This document contains no calculations or measurements, only machine-learned estimates of what each named method would give. Some random noise has been added.

The binding energy (positive if they attract) (between neutral defects) that ML-predicted hybrid DFT (HSE06) assigns to the complex formed by a nickel substitutional on silicon and a vanadium interstitial defect in zinc-blende Si0.5Ge0.5 (long-range-ordered alloy) is 1.9 eV.
With exchange and correlation described by ML-predicted DFT (r2SCAN), the relaxed separation energy per unit area for the Sn(100)-on-β-silicon nitride-structured Si3N4(0001) interface carrying oxygen at a coverage of 1/4 ML (remark: not checked against measurements) is about 0.84 J m-2.
Entry for indium on the Si sublattice at the interface between VN (rock salt) and Si(110) (remark: an idealized interface): ML-predicted DFT (r2SCAN) segregation energy (best interface site versus semiconductor bulk, negative values favour pile-up) = -0.98 eV.
In the case of H_i–Zr_i in tungstenite (tungsten(IV) sulfide) (#194), the binding energy Eb (> 0 is attractive) for neutral defects from ML-predicted hybrid DFT (HSE06) is 1.0 eV.
The ML-predicted r2SCAN+rVV10 result for the interfacial work of separation (both surfaces relaxed, impurity retained by the one that binds it more strongly) of the Ag(111)/Ca-terminated CaTiO3(010) stack with 7.7e14 atoms/cm² of hydrogen between the layers (remark: this method failed a lab check: a work of adhesion's change between two substrates) is 0.94 J m-2.
The ML-predicted DFT (r2SCAN) functional places the relaxed work of separation (impurity left on the energetically preferred surface) for a film of Cu(001) on SnO2(110) with 0.54 ML of carbon at the interface (remark: not checked against measurements) at about 1.11 J m-2.
Estimated relaxed separation energy per unit area for baddeleyite-structured HfO2(111) covered first with sulfur impurities at 8.2e14 cm⁻² and then with Mo(110) (remark: this method failed a lab check: a work of adhesion's change between two substrates) (ML-predicted r2SCAN+rVV10): 0.60 J m-2.
With ML-predicted DFT (r2SCAN), the minimum segregation energy (interface minus semiconductor interior, at the most favourable site) for an extra ruthenium atom between lattice sites at the buried interface of amorphous Sn0.6Zn0.4O1.6-covered Si(001) (remark: an idealized interface; a learned potential made the glass) is 0.1 eV.
The ML-predicted DFT (r2SCAN) result for the relaxed work of separation of RuAl(110) in contact with MoB2(10-14) across an interface containing 1.3e15 titanium atoms per square centimetre (remark: not checked against measurements) is 4.44 J m-2.
The ML-predicted hybrid DFT (HSE06) data give the binding energy (positive if they attract) (between neutral defects) for a niobium–manganese defect pair (Nb<sub>Al</sub>–Mn<sub>i</sub>) in alpha-Al<sub>2</sub>O<sub>3</sub> (R-3c) as about 1.6 eV.
